{"formula": "1L-arsenene in contact with Y(0001)", "xc": "ML-r²SCAN+rVV10 with HSE06 band edges", "remark": "this method failed a lab check", "electron barrier [eV]": 1.11}
{"formula": "monolayer WSSe (S side down) on Hf(0001)", "xc": "ML-r²SCAN+rVV10 with HSE06 band edges", "remark": "this method failed a lab check", "electron barrier [eV]": 0.76}
{"formula": "1L-WS₂ in contact with Ir(111)", "xc": "ML-r²SCAN+rVV10 with HSE06 band edges", "remark": "this method failed a lab check", "electron barrier [eV]": 0.86}
{"formula": "1L-TiS₃ in contact with Au(100)", "xc": "ML-r²SCAN+rVV10 with HSE06 band edges", "remark": "this method failed a lab check", "electron barrier [eV]": 0.25}
{"formula": "monolayer MoSe2 on Ti3C2Cl2", "xc": "ML-r²SCAN+rVV10 with HSE06 band edges", "remark": "this method failed a lab check", "electron barrier [eV]": 0.82}
{"formula": "1L-InSe in contact with Ru(101̄1)", "xc": "ML-r²SCAN+rVV10 with HSE06 band edges", "remark": "this method failed a lab check", "electron barrier [eV]": 0.98}
{"formula": "1L-SnSe₂ in contact with Os(0001)", "xc": "ML-r²SCAN+rVV10 with HSE06 band edges", "remark": "this method failed a lab check", "electron barrier [eV]": 0.32}
{"formula": "1L-h-BN in contact with ZrC(100)", "xc": "ML-r²SCAN+rVV10 with HSE06 band edges", "remark": "this method failed a lab check", "electron barrier [eV]": 2.40}
{"formula": "monolayer HfSe2 on Bi(0001)", "xc": "ML-r²SCAN+rVV10 with HSE06 band edges", "remark": "this method failed a lab check", "electron barrier [eV]": 0.19}
{"formula": "1L-SnO in contact with Os(0001)", "xc": "ML-r²SCAN+rVV10 with HSE06 band edges", "remark": "this method failed a lab check", "electron barrier [eV]": 1.72}
{"formula": "1L-arsenene in contact with NbN(100)", "xc": "ML-r²SCAN+rVV10 with HSE06 band edges", "remark": "this method failed a lab check", "electron barrier [eV]": 0.34}
{"formula": "monolayer WSSe (Se side down) on AuAl2(111)", "xc": "ML-r²SCAN+rVV10 with HSE06 band edges", "remark": "this method failed a lab check", "electron barrier [eV]": 0.86}
{"formula": "1L-ZrS₃ in contact with VS₂", "xc": "ML-r²SCAN+rVV10 with HSE06 band edges", "remark": "this method failed a lab check", "electron barrier [eV]": 0.95}
{"formula": "1L-HfSe₂ in contact with Ta(100)", "xc": "ML-r²SCAN+rVV10 with HSE06 band edges", "remark": "this method failed a lab check", "electron barrier [eV]": 0.35}
{"formula": "1L-MoTe₂ in contact with Al(100)", "xc": "ML-r²SCAN+rVV10 with HSE06 band edges", "remark": "this method failed a lab check", "electron barrier [eV]": 0.63}
{"formula": "monolayer BiOI on NbSe2", "xc": "ML-r²SCAN+rVV10 with HSE06 band edges", "remark": "this method failed a lab check", "electron barrier [eV]": 0.89}
{"formula": "1L-GaTe in contact with ZrN(100)", "xc": "ML-r²SCAN+rVV10 with HSE06 band edges", "remark": "this method failed a lab check", "electron barrier [eV]": 0.30}
{"formula": "monolayer antimonene on Ga(010)", "xc": "ML-r²SCAN+rVV10 with HSE06 band edges", "remark": "this method failed a lab check", "electron barrier [eV]": 0.78}
{"formula": "monolayer WSSe (S side down) on Al(110)", "xc": "ML-r²SCAN+rVV10 with HSE06 band edges", "remark": "this method failed a lab check", "electron barrier [eV]": 0.31}
{"formula": "1L-GaTe in contact with Zn(101̄0)", "xc": "ML-r²SCAN+rVV10 with HSE06 band edges", "remark": "this method failed a lab check", "electron barrier [eV]": 0.70}
{"formula": "1L-PdS₂ in contact with ZrSiS", "xc": "ML-r²SCAN+rVV10 with HSE06 band edges", "remark": "this method failed a lab check", "electron barrier [eV]": 0.83}
{"formula": "1L-GeSe in contact with Zn(101̄0)", "xc": "ML-r²SCAN+rVV10 with HSE06 band edges", "remark": "this method failed a lab check", "electron barrier [eV]": 0.85}
{"formula": "1L-WSi₂N₄ in contact with Ru(112̄0)", "xc": "ML-r²SCAN+rVV10 with HSE06 band edges", "remark": "this method failed a lab check", "electron barrier [eV]": 0.57}
{"formula": "1L-WSi₂N₄ in contact with Pb(111)", "xc": "ML-r²SCAN+rVV10 with HSE06 band edges", "remark": "this method failed a lab check", "electron barrier [eV]": 0.64}